Estimates only: a machine-learned model predicted what each named method would give, and no value below is a calculation or measurement. Some random noise has been added.

With exchange and correlation described by ML-predicted HSE06, the trap binding energy (last interstitial only, all species neutral, positive if trapped) for germanium containing a single Al interstitial attached to the Be4V cluster is 3.2 eV.
In ML-predicted HSE06, the pair dissociation energy (energy needed to split the neutral pair into isolated neutral defects) associated with the S_i defect and Sc on the Ge sublattice side by side in SiGe, ordered as zinc blende (the real alloy is random) is 2.1 eV.
Note that the ML-predicted HSE06 association energy (energy released on pairing, with all species neutral) for the nearest-neighbour configuration of the Te_Si substitutional defect and Br substituting for Si in silicon is about 2.0 eV.
When a single Cl interstitial and a substitutional La atom in adjacent positions in the silicon lattice is treated with ML-predicted HSE06, the binding energy (cost of moving the two defects far apart, all species neutral) is about 2.26 eV.
